# Neural-network predictions for real and hypothetical materials (not first-principles results)

CoSb2O3Br2 (2L) by ML-r2SCAN+rVV10 (remark: this method failed a lab check) → interfacial work of separation 0.251 J/m^2
bilayer Li2SeO3 by ML-r2SCAN+rVV10 (remark: this method failed a lab check) → interfacial work of separation 0.254 J/m^2
bilayer Au2S3O10 by ML-r2SCAN+rVV10 (remark: this method failed a lab check) → interfacial work of separation 0.254 J/m^2
HgBr2 (2L) by ML-r2SCAN+rVV10 (remark: this method failed a lab check) → interfacial work of separation 0.234 J/m^2
bilayer AgC2N2H2Te2Cl by ML-r2SCAN+rVV10 (remark: this method failed a lab check) → interfacial work of separation 0.336 J/m^2
VOF3 (2L) by ML-r2SCAN+rVV10 (remark: this method failed a lab check) → interfacial work of separation 0.230 J/m^2
KF(H2O)2 (2L) by ML-r2SCAN+rVV10 (remark: this method failed a lab check) → interfacial work of separation 0.563 J/m^2
bilayer LiSbBr6 by ML-r2SCAN+rVV10 (remark: this method failed a lab check) → interfacial work of separation 0.207 J/m^2
LuOI (2L) by ML-r2SCAN+rVV10 (remark: this method failed a lab check) → interfacial work of separation 0.265 J/m^2
Bi2S3 (2L) by ML-r2SCAN+rVV10 (remark: this method failed a lab check) → interfacial work of separation 0.271 J/m^2
AsHBr2 (2L) by ML-r2SCAN+rVV10 (remark: this method failed a lab check) → interfacial work of separation 0.195 J/m^2
bilayer VS3 by ML-r2SCAN+rVV10 (remark: this method failed a lab check) → interfacial work of separation 0.343 J/m^2
YS3 (2L) by ML-r2SCAN+rVV10 (remark: this method failed a lab check) → interfacial work of separation 0.328 J/m^2
TaRuSe4 (2L) by ML-r2SCAN+rVV10 (remark: this method failed a lab check) → interfacial work of separation 0.360 J/m^2
TiSiSe (2L) by ML-r2SCAN+rVV10 (remark: this method failed a lab check) → interfacial work of separation 0.464 J/m^2
KNbCl6 (2L) by ML-r2SCAN+rVV10 (remark: this method failed a lab check) → interfacial work of separation 0.228 J/m^2